orthorhombic CN2Ti3 (space group #71) was studied in ML-r²SCAN, where its ωp equals 6.3 eV. Within ML-r²SCAN+rVV10, monoclinic Nb2Pd3Te17V2 (space group #12) is found to have an ωp of 1.6 eV. Within ML-r²SCAN, cubic AuSr3Ta (space group #221) is found to have an ωp of 2.6 eV. Within ML-r²SCAN, KW2N4 (space group Pmm2) is found to have an ωp of 2.1 eV.